About these data: all values are estimated by a machine-learned model of the named method and are neither calculated nor measured. Some random noise has been added.

For Y2O3 (Ia-3) containing a single Mn interstitial and the F_O substitutional defect as nearest neighbours, the ML-estimated HSE06 binding energy (separated minus paired, all defects neutral) is about -0.1 eV.
[ML-estimated HSE06] The binding energy (cost of moving the two defects far apart, all species neutral) for an empty Mo lattice site and a single Mo adatom side by side in monolayer MoS2 is about 7.67 eV.
The table lists the ML-estimated HSE06 defect-defect binding energy for zinc-blende ZnSe containing substitutional Br on the Se site and the Cu-on-Zn substitution as nearest neighbours (remark: all defects neutral) as about 2.4 eV.
The ML-estimated HSE06 prediction for the binding energy (separated minus paired, all defects neutral) of substitutional Ca on the Zr site as a nearest neighbour of a single Fe atom replacing Zr in monoclinic ZrO2 is about 0.3 eV.
The predicted neutral-pair binding energy for the nearest-neighbour pair of substitutional C on the Ge site and Cl at a site normally held by O in rutile GeO2, using ML-estimated HSE06, is 2.41 eV.
Q: What is the ML-estimated HSE06 neutral-state binding energy for a defect pair in GaP (F-43m) with the Co interstitial next to the Li interstitial? A: 0.8 eV.
When Be substituting for Zr adjacent to S substituting for O in ZrO2 is treated with ML-estimated HSE06, the binding energy (neutral pair relative to its separate neutral parts, positive if bound) is about 2.27 eV.
Checked the ML-estimated HSE06 binding energy (drop in energy from two distant neutral defects to one neutral pair) for a defect pair in In2O3 (Ia-3) with Mo substituting for In next to Pd at a site normally held by In and got about 0.5 eV.
Entry for C on the O sublattice and a single Co interstitial side by side in HfSiO4 (I41/amd): ML-estimated HSE06 neutral binding energy (referenced to the two isolated neutral defects, positive if pairing is favoured) = 5.7 eV.
Evaluating the pair dissociation energy (energy needed to split the neutral pair into isolated neutral defects) for a single C atom replacing S in the first coordination shell of the Sb_S substitutional defect in zinc-blende ZnS with ML-estimated HSE06 gives 1.6 eV.
